Neural-network predictions for possibly hypothetical materials:

monoclinic C2Mn3O8 (C2/m)
functional: ML-GW (G0W0@r2SCAN)
estimated E_g: 1.89 eV

Co-B-Ti metallic glass (26 at.% B and 15 at.% Ti, balance Co)
functional: ML-r2SCAN meta-GGA
remark: a learned potential made the glass
ρ: 7.42 g cm⁻³

tetragonal Rb2TlAlO4 (I-4), for T = 300 K
functional: ML-r2SCAN meta-GGA
isotope-pure lattice thermal conductivity (LTC): 1.19 W/(m·K)

largely disordered AlMg on amorphous HfO2 with 4.5 O/nm² between them
functional: ML-r2SCAN meta-GGA
remark: a learned potential made the glass; this method failed a lab check
gate electrode EWF: 3.36 eV

F-43m HoNiSb(110) on R-3m RbDyO2(10-14)
functional: ML-r2SCAN+rVV10 with HSE06 band edges
remark: 4f levels left out
VBO (film relative to the substrate): 3.64 eV

monoclinic HfNb2Mn(010) (P2/c)
functional: ML-GGA-PBEsol
surface energy per unit area: 2.29 J/m^2

trigonal BaPbAlIrO6 (P-3m1)
functional: ML-r2SCAN, quasi-harmonic to first order
r²SCAN orientation-averaged coefficient of linear thermal expansion at room temperature: 8.5 10⁻⁶/K

Fe-Zr-Si metallic glass (21 at.% Zr and 16 at.% Si, balance Fe)
functional: ML-r2SCAN meta-GGA
remark: a learned potential made the glass
ρ: 6.90 g cm⁻³

tetragonal Ga2SeS2 (I41md)
functional: ML-r2SCAN+rVV10
CBM effective mass: 0.41 m_0

tetragonal Ba2NiWO6(112) (I4/mmm), from the bulk band edges
functional: ML-r2SCAN meta-GGA
ionization energy: 6.15 eV

Pt2ZrO6 (Cmmm)
functional: ML-HSE06 hybrid DFT
E_form: -1.50 eV per atom

a-As-Se-Te-Ge (38 at.% Se, 16 at.% Te and 5 at.% Ge, balance As)
functional: ML-r2SCAN+D3
remark: a learned potential made the glass
estimated band gap excluding tail states: 1.44 eV

tetragonal Y2BiO2(001) contact on cubic HfPdSn(100)
functional: ML-r2SCAN+rVV10 with HSE06 band edges
remark: this method failed a lab check
n-type Schottky barrier: 0.20 eV

TaGe2/InAlAs2(001) interface
functional: ML-r2SCAN meta-GGA
interface energy E_int: 1.20 J/m^2

trigonal LiLa2PSe2 (P-3m1)
functional: ML-r2SCAN+rVV10
estimated E_g: 0.87 eV

bilayer of TaS3
functional: ML-r2SCAN+rVV10
remark: this method failed a lab check
separation work: 0.345 J/m^2

film of hexagonal Zr3Al3C5(0001) on cubic YSb(100)
functional: ML-r2SCAN+rVV10
remark: this method failed a lab check
interface separation energy: 1.52 J/m^2

hexagonal CrP (P63/mmc)
functional: ML-r2SCAN meta-GGA
E_form: -0.60 eV per atom

CsTbS2 (P63/mmc), Cs migration by the interstitial mechanism, charge: 1, path: the easiest
functional: ML-HSE06 on a learned potential's paths
migration energy barrier: 0.18 eV

Zn2TeSe (P-4m2), Se vacancy, in the growth that favours it most
functional: ML-r2SCAN+rVV10 with HSE06 band edges
remark: further charges may be stable
midgap formation energy: 2.13 eV

monoclinic Sr2GaSnP (P21/m), Ga-on-Sr antisite defect, at the defect's most favorable μ limit
functional: ML-r2SCAN+rVV10 with HSE06 band edges
remark: further charges may be stable
midgap formation energy: 2.12 eV

Ag3In/SiGe(110) interface
functional: ML-r2SCAN meta-GGA
interface energy E_int: 0.79 J/m^2

orthorhombic CaLa2Sr2 (Cmcm)
functional: ML-r2SCAN meta-GGA
E_form: 0.05 eV per atom

SrGa2As2O (R3m)
functional: ML-HSE06 hybrid DFT
static relative permittivity: 12.4